{"compound": "junction between InAs and Zn0.0625Mg0.9375S, coherently strained to (110)-oriented Ge", "method": "ML-HSE06 + SOC", "remark": "this method failed a lab check", "CBO (Zn0.0625Mg0.9375S relative to InAs) [eV]": 1.1}
{"compound": "SrCu2Sn2", "space_group": "I4/mmm", "method": "ML-r2SCAN", "bulk modulus K [GPa]": 65}
{"compound": "KGd4AuO8", "space_group": "C2", "method": "ML-r2SCAN", "hole effective mass [m_e]": 5}
{"compound": "bilayer WS2", "method": "ML-r²SCAN+rVV10", "remark": "this method failed a lab check", "separation energy per unit area [J m⁻²]": 0.34}